Predictions of a model fitted to DFT for materials that may not exist:

ML-r2SCAN+U+rVV10 shifted to the HSE06 gap predicts that monoclinic Fe2TiMg4Br6F7 (space group C2/c) has a direct absorption onset at α = 1 μm⁻¹ of 3.72 eV.